Machine-learning estimates, not calculations

rhombohedral KLaO2(0001)/orthorhombic germanium monosulfide (100); estimated r2SCAN+rVV10; work of separation 0.19 J/m²
P-3m1 TiTe2(0001) on Pm-3n Mo3Si(110); estimated r2SCAN+rVV10; work of separation 1.98 J/m²
hexagonal InGaO3(11-20)/tetragonal cadmium silicon arsenide (101); estimated r2SCAN+rVV10; work of separation 0.78 J/m²
I4/mmm In(110) on Fd-3m Si(111); estimated r2SCAN+rVV10 (remark: this method failed a lab check: work of separation); work of separation 1.85 J/m²
hexagonal Nb2AlC(0001)/CsCl-type TmTl(110); estimated r2SCAN+rVV10; work of separation 3.15 J/m²
FeB-type zirconium monogermanide (010)/orthorhombic ditungsten carbide (010); estimated r2SCAN+rVV10; work of separation 4.2 J/m²
β-Mo2N(100)/tetragonal CoGa3(111); estimated r2SCAN+rVV10; work of separation 2.8 J/m²
I4/mmm NbGa3(001) on P-6m2 NbN(10-10); estimated r2SCAN+rVV10; work of separation 2.04 J/m²
orthorhombic BaPdS2(010)/rhombohedral boron(10-11); estimated r2SCAN+rVV10; work of separation 1.34 J/m²
tetragonal manganese aluminum (001)/WC-type molybdenum phosphide (0001); estimated r2SCAN+rVV10; work of separation 4.75 J/m²
tetragonal barium peroxide (001)/monoclinic scandium disilicate (110); estimated r2SCAN+rVV10; work of separation 0.65 J/m²
hexagonal niobium gallium carbide (0001)/tetragonal Hf3Ge(100); estimated r2SCAN+rVV10; work of separation 4.07 J/m²
P-31c Ti3O(10-11) on P4/mmm CoPt(001); estimated r2SCAN+rVV10; work of separation 5.06 J/m²
rhombohedral HgIn(11-20)/fcc aluminum(111); estimated r2SCAN+rVV10; work of separation 1.2 J/m²
fcc lead(100)/hexagonal ruthenium(10-11); estimated r2SCAN+rVV10; work of separation 2.71 J/m²
titanium disilicide (001) (Fddd)/rhombohedral Bi4Se3(0001); estimated r2SCAN+rVV10; work of separation 0.84 J/m²